| compound | symmetry | theory | ideal solar cell efficiency for a 0.5 μm thick absorber with direct absorption only [%] |
|---|---|---|---|
| InAgPt<sub>4</sub>S<sub>7</sub> | R3m, rhombohedral | ML-r2SCAN shifted to the HSE06 gap | 26.5 |